Learned estimates of DFT results for known or invented materials (not simulated directly):

[ML-HSE06 with spin–orbit coupling] ZnO/Al0.75Ga0.25N on GaN(10−10) (remark: this method failed a lab check): electron barrier from the first layer into the second = 1.16 eV
[ML-r2SCAN] amorphous Si–La–Ti–O–N (20.7 at.% Si, 13.6 at.% La, 3.4 at.% Ti, 49.9 at.% O and 12.5 at.% N) (remark: a learned potential made the glass): formation energy = -2.85 eV/atom
[ML-r²SCAN+rVV10] amorphous Ta75Hf25 oxide (remark: a learned potential made the glass): formation energy = -3.18 eV/atom
[ML-r2SCAN] hexagonal BiCo₄Ge₃Zr₂ (No. 176): plasma frequency = 1.98 eV
[ML-r²SCAN+rVV10 with HSE06 band edges] PtAs₂(100) [Pa-3]/Si₃Ge(110) [P-4m2] [diamond structure (100)] stack, fit 2: valence offset (film less substrate) = -0.09 eV
[ML-r2SCAN] orthorhombic Li₃Sb₇ (No. 19): predicted band gap = 0.89 eV
[ML-r2SCAN] LaNiCu2Al4 (Pm): shear modulus = 60 GPa
[ML-r2SCAN] cubic Li₂O (No. 225), (111) surface: ionization potential = 4.10 eV